Machine-learning estimates, not calculations

Fm3̄m GeTe (100) covered by P4/nmm AgLaOS (102) / surrogate r2SCAN+rVV10 / interface separation energy: 0.97 J m⁻²
Pnma Ca₂Ge (100) covered by Cmcm TiSi₂ (021) / surrogate r2SCAN+rVV10 (remark: this method failed a lab check: work of separation) / interface separation energy: 1.28 J m⁻²
Fm3̄m LaN (100) covered by F4̄3m BN (110) / surrogate r2SCAN+rVV10 / interface separation energy: 1.61 J m⁻²
R3̄m BaSiF₆ (101̄0) covered by Fm3̄m K₂SnCl₆ (100) / surrogate r2SCAN+rVV10 / interface separation energy: 0.49 J m⁻²
Fm3̄m Co₂FeAl (111) covered by P4/nmm HfSiS (001) / surrogate r2SCAN+rVV10 / interface separation energy: 1.8 J m⁻²
P4/nmm ZrS (001) covered by R3̄m HgIn (101̄4) / surrogate r2SCAN+rVV10 / interface separation energy: 0.82 J m⁻²
Pm-3m ScRh3(100) on R-3m TlSbTe2(0001) / surrogate r2SCAN+rVV10 (remark: this method failed a lab check: work of separation) / interface separation energy: 1.53 J m⁻²
R3̄m NaTmS₂ (0001) covered by Fd3̄m Si (111) / surrogate r2SCAN+rVV10 / interface separation energy: 0.93 J m⁻²